Surrogate-model predictions

3C-SiC, complex of a P-on-Si substitution and a vanadium-on-C substitution by estimated HSE (remark: shallow levels aren't counted) → charge-state transition level (+2/+1) referenced to the VBM 1.13 eV
baddeleyite-type HfO2, one H atom in an interstitial position paired with substitutional Mo on the Hf site at nearest-neighbour distance by ML-HSE06 (remark: shallow levels aren't counted) → transition level above valence band (-1/-2) 4.82 eV